Predictions of a model fitted to DFT for real and hypothetical materials (not first-principles results)

1. Ge/In$_{0.5625}$Al$_{0.4375}$As$_{0.125}$P$_{0.875}$ heterostructure, (110) orientation, at the in-plane lattice constant of InP: ML-HSE06+SOC (remark: this method failed a lab check) electron barrier from the first layer into the second 0.66 eV